Machine-learning estimates for real and hypothetical materials (not calculations)

Na3O4V [Imma, no. 74], (130) surface plane, from the bulk band edges; ML-hybrid DFT (HSE06); E_vac − E_VBM 6.3 eV
Li3PS4 [Pmn21], (100) surface, from the bulk band edges; ML-hybrid DFT (HSE06); E_vac − E_VBM 6.6 eV
Bi2O7Si2 [C2/m, no. 12], (010) surface plane, from the bulk band edges; ML-DFT (r2SCAN); E_vac − E_VBM 5.5 eV
Ni(OH)Cl [P63mc], (10-10) surface, from the bulk band edges; ML-hybrid DFT (HSE06); E_vac − E_VBM 7.8 eV
Ca2IrO6Pt [P2_1/c, no. 14], (001) surface plane, from the bulk band edges; ML-hybrid DFT (HSE06); E_vac − E_VBM 4.6 eV
AgH6Rb2Rh [P-3m1, no. 164], (10-13) surface plane, from the bulk band edges; ML-hybrid DFT (HSE06); E_vac − E_VBM 5.1 eV
Cd2La2N5Ta [I4/m, no. 87], (120) surface plane, from the bulk band edges; ML-hybrid DFT (HSE06); E_vac − E_VBM 3.9 eV
O9W2Zn3 [P2_1/m, no. 11], (010) surface plane, from the bulk band edges; ML-hybrid DFT (HSE06); E_vac − E_VBM 8.1 eV
Al2HfSe5 [Pnma, no. 62], (011) surface plane, from the bulk band edges; ML-r²SCAN+rVV10; E_vac − E_VBM 5.9 eV
Rb2IrF6 [P-3m1], (0001) surface, from the bulk band edges; ML-hybrid DFT (HSE06); E_vac − E_VBM 6.6 eV
AuS2Y [Pnma, no. 62], (010) surface plane, from the bulk band edges; ML-hybrid DFT (HSE06); E_vac − E_VBM 6.6 eV
BaO8SrY4 [Pmc2_1, no. 26], (111) surface plane, from the bulk band edges; ML-DFT (r2SCAN); E_vac − E_VBM 4.7 eV
Ag2O7W2 [P-1, no. 2], (010) surface plane, from the bulk band edges; ML-hybrid DFT (HSE06); E_vac − E_VBM 7.4 eV
RaSr2MgTi2O8 [P-3m1], (0001) surface, from the bulk band edges; ML-DFT (r2SCAN); E_vac − E_VBM 5.0 eV
Al2P4Sr3 [C2/c, no. 15], (110) surface plane, from the bulk band edges; ML-hybrid DFT (HSE06); E_vac − E_VBM 3.8 eV
GaO6Y3 [Cmc2_1, no. 36], (110) surface plane, from the bulk band edges; ML-hybrid DFT (HSE06); E_vac − E_VBM 6.3 eV
Al2GeS4 [C2/m, no. 12], (001) surface plane, from the bulk band edges; ML-DFT (r2SCAN); E_vac − E_VBM 5.3 eV
BeMgS2 [I-42d, no. 122], (102) surface plane, from the bulk band edges; ML-hybrid DFT (HSE06); E_vac − E_VBM 7.0 eV
BBaS4Y [P2_1/m, no. 11], (110) surface plane, from the bulk band edges; ML-DFT (r2SCAN); E_vac − E_VBM 5.8 eV
BaO7SrV2 [Pnma, no. 62], (100) surface plane, from the bulk band edges; ML-DFT (r2SCAN); E_vac − E_VBM 6.7 eV
BaC2Cd2F4O6Ra [C2/c, no. 15], (110) surface plane, from the bulk band edges; ML-DFT (r2SCAN); E_vac − E_VBM 6.5 eV
Tl2TiCl4F2 [C2/m], (001) surface, from the bulk band edges; ML-r²SCAN+rVV10; E_vac − E_VBM 7.1 eV
Ca3Lu4O12Sr3 [Pna2_1, no. 33], (100) surface plane, from the bulk band edges; ML-hybrid DFT (HSE06); E_vac − E_VBM 5.0 eV
BeF4Sr [P2_1/c, no. 14], (001) surface plane, from the bulk band edges; ML-DFT (r2SCAN); E_vac − E_VBM 9.2 eV
Ac2N6Sr3U [C2/m, no. 12], (100) surface plane, from the bulk band edges; ML-hybrid DFT (HSE06); E_vac − E_VBM 2.9 eV
cubic double perovskite O6Sr2WZn, (100) surface plane, from the bulk band edges; ML-hybrid DFT (HSE06); E_vac − E_VBM 5.4 eV
AmBa2Cu2NbO8 [I4/mcm, no. 140], (116) surface plane, from the bulk band edges; ML-DFT (r2SCAN); E_vac − E_VBM 4.5 eV
Ta3V3PO16 [P42/mnm], (100) surface, from the bulk band edges; ML-DFT (r2SCAN); E_vac − E_VBM 6.5 eV
Ca2GeSe3 [Immm, no. 71], (001) surface plane, from the bulk band edges; ML-hybrid DFT (HSE06); E_vac − E_VBM 4.9 eV
C2FeO6Sr [P-1, no. 2], (011) surface plane, from the bulk band edges; ML-hybrid DFT (HSE06); E_vac − E_VBM 5.4 eV
Na3O4Ta [P2/c, no. 13], (11-1) surface plane, from the bulk band edges; ML-hybrid DFT (HSE06); E_vac − E_VBM 6.3 eV
BO3Y [Pnma, no. 62], (210) surface plane, from the bulk band edges; ML-hybrid DFT (HSE06); E_vac − E_VBM 7.6 eV